The ML-estimated heat of formation of Pt0.05Nb0.95Mn2 is of order -0.18 eV/atom.
The ML-estimated heat of formation of Te3S is of order -0.07 eV/atom.
The ML-estimated heat of formation of Ho4Nb3O18Sc3 is of order -3.58 eV/atom.
The ML-estimated heat of formation of Cd2HO5P is of order -1.82 eV/atom.
The ML-estimated heat of formation of V0.43Cr0.57 is of order -0.05 eV/atom.
The ML-estimated heat of formation of Ir3Nb5 is of order -0.38 eV/atom.
The ML-estimated heat of formation of vanadium pentachloride (VCl5) is of order -1.00 eV/atom.
The ML-estimated heat of formation of Br2Cl3NbNiSe is of order -0.98 eV/atom.
The ML-estimated heat of formation of Ir6Pd5 is of order 0.04 eV/atom.